ML-RPBE predicts that the (219) surface of HfNi2Se2 (I4/mmm) has a RPBE-calculated carbon adsorption energy ΔE_C* of 3.27 eV. ML-r2SCAN gives the (01-12) surface plane of Ni-Pt-Bi compound NiPt₃Bi₆ (P3m1, #156) a r2SCAN-calculated hydrogen adsorption energy ΔE_H of -0.08 eV. ML-RPBE gives Fe₂AsN₃(010) surface (Cc, #9) a RPBE-calculated nitrogen adsorption energy ΔE_N* of 1.24 eV. ML-r2SCAN predicts that the (0001) surface plane of Fe-Ga compound Fe₂Ga₃ (R-3m, #166) has a H₂O adsorption energy using the regularized-restored SCAN (r²SCAN) functional of -0.43 eV. ML-r2SCAN predicts that Zr₂GeAsSe₂(111) surface (Pmmm, #47) has a HCOO adsorption energy using the regularized-restored SCAN (r²SCAN) functional of -2.31 eV. an ML model of the study of adsorption in HSE06+D4 (starting from r2SCAN's structures) gives the (101) surface of Hf2ZrNi2Pd2As4 (Pm) a H adsorption energy (HSE06+D4) of -0.85 eV. ML-RPBE gives α-NbPt₃(001) surface a RPBE-calculated oxygen adsorption energy ΔE_O* of 0.23 eV. ML-RPBE predicts that the (010) surface plane of tungsten gallium germanide (W₃GaGe₂) (Cmmm, #65) has an adsorption energy of CO calculated with the RPBE functional of -1.15 eV.